| compound | theory | remark | result |
|---|---|---|---|
| a-Dy2Zr2O7–GaN interface | ML-r²SCAN with hybrid band edges | a learned potential made the glass; this method failed a lab check; 4f levels left out | conduction band offset (Dy2Zr2O7 minus GaN) 1.46 eV |
| a-Mg0.8Ba0.2O–ML WS2 interface | ML-r²SCAN with hybrid band edges | a learned potential made the glass; this method failed a lab check | conduction band offset (Mg0.8Ba0.2O1 minus WS2) 3.09 eV |
| a-Si0.7Mg0.3O1.7–Ge interface | ML-r²SCAN with hybrid band edges | a learned potential made the glass; this method failed a lab check | conduction band offset (Si0.7Mg0.3O1.7 minus Ge) 3.95 eV |
| a-Zr0.8Ge0.2O2–GaN interface | ML-r²SCAN with hybrid band edges | a learned potential made the glass; this method failed a lab check | conduction band offset (Zr0.8Ge0.2O2 minus GaN) 1.51 eV |
| a-B0.9Ga0.1O1.5–ML MoS2 interface | ML-r²SCAN with hybrid band edges | a learned potential made the glass; this method failed a lab check | conduction band offset (B0.9Ga0.1O1.5 minus MoS2) 3.14 eV |
| amorphous Al2O3 on monolayer MoSe2 | ML-r²SCAN with hybrid band edges | a learned potential made the glass; this method failed a lab check | conduction band offset (Al2O3 minus MoSe2) 1.70 eV |
| a-DyYO3–ML MoS2 interface | ML-r²SCAN with hybrid band edges | a learned potential made the glass; this method failed a lab check; 4f levels left out | conduction band offset (DyYO3 minus MoS2) 3.39 eV |
| a-B0.6La0.4O1.5–Si interface | ML-r²SCAN with hybrid band edges | a learned potential made the glass; this method failed a lab check | conduction band offset (B0.6La0.4O1.5 minus Si) 2.57 eV |
| a-Ga0.8Si0.2O1.6–ML MoSe2 interface | ML-r²SCAN with hybrid band edges | a learned potential made the glass; this method failed a lab check | conduction band offset (Ga0.8Si0.2O1.6 minus MoSe2) 0.08 eV |
| amorphous Al0.6P0.4O1.9 on monolayer MoS2 | ML-r²SCAN with hybrid band edges | a learned potential made the glass; this method failed a lab check | conduction band offset (Al0.6P0.4O1.9 minus MoS2) 2.74 eV |
| a-Be0.9Ti0.1O1.1–GaN interface | ML-r²SCAN with hybrid band edges | a learned potential made the glass; this method failed a lab check | conduction band offset (Be0.9Ti0.1O1.1 minus GaN) 2.03 eV |
| a-Ga2Mg2O5–ML WSe2 interface | ML-r²SCAN with hybrid band edges | a learned potential made the glass; this method failed a lab check | conduction band offset (Ga2Mg2O5 minus WSe2) 0.86 eV |
| a-Al0.8Rh0.2O1.5–InGaSb2 interface | ML-r²SCAN with hybrid band edges | a learned potential made the glass; this method failed a lab check | conduction band offset (Al0.8Rh0.2O1.5 minus InGaSb2) 2.58 eV |
| a-Ta0.6Si0.4O2.3–GaN interface | ML-r²SCAN with hybrid band edges | a learned potential made the glass; this method failed a lab check | conduction band offset (Ta0.6Si0.4O2.3 minus GaN) 1.73 eV |
| a-Dy0.8Hf0.2O1.6–SiGe3 interface | ML-r²SCAN with hybrid band edges | a learned potential made the glass; this method failed a lab check; 4f levels left out | conduction band offset (Dy0.8Hf0.2O1.6 minus SiGe3) 2.28 eV |
| amorphous Tb0.7Nd0.3O1.5 on GaN | ML-r²SCAN with hybrid band edges | a learned potential made the glass; this method failed a lab check; 4f levels left out | conduction band offset (Tb0.7Nd0.3O1.5 minus GaN) 1.30 eV |
| a-Ti0.8Al0.2O1.9–4H-SiC interface | ML-r²SCAN with hybrid band edges | a learned potential made the glass; this method failed a lab check | conduction band offset (Ti0.8Al0.2O1.9 minus 4H-SiC) -0.31 eV |
| amorphous La0.6Be0.4O1.3 on GaN | ML-r²SCAN with hybrid band edges | a learned potential made the glass; this method failed a lab check | conduction band offset (La0.6Be0.4O1.3 minus GaN) 1.86 eV |
| a-Ta0.9Hf0.1O2.45–ML MoS2 interface | ML-r²SCAN with hybrid band edges | a learned potential made the glass; this method failed a lab check | conduction band offset (Ta0.9Hf0.1O2.45 minus MoS2) 1.18 eV |
| a-Sm0.9Zr0.1O1.55–InAs interface | ML-r²SCAN with hybrid band edges | a learned potential made the glass; this method failed a lab check; 4f levels left out | conduction band offset (Sm0.9Zr0.1O1.55 minus InAs) 3.02 eV |
| a-Sc0.8Hf0.2O1.6–ML MoTe2 interface | ML-r²SCAN with hybrid band edges | a learned potential made the glass; this method failed a lab check | conduction band offset (Sc0.8Hf0.2O1.6 minus MoTe2) 2.20 eV |
| a-Nb2Si2O9–GaN interface | ML-r²SCAN with hybrid band edges | a learned potential made the glass; this method failed a lab check | conduction band offset (Nb2Si2O9 minus GaN) 1.37 eV |
| a-Si0.6In0.4O1.8–GaN interface | ML-r²SCAN with hybrid band edges | a learned potential made the glass; this method failed a lab check | conduction band offset (Si0.6In0.4O1.8 minus GaN) 0.71 eV |
| a-Sm0.7Zr0.3O1.65–GaN interface | ML-r²SCAN with hybrid band edges | a learned potential made the glass; this method failed a lab check; 4f levels left out | conduction band offset (Sm0.7Zr0.3O1.65 minus GaN) 1.43 eV |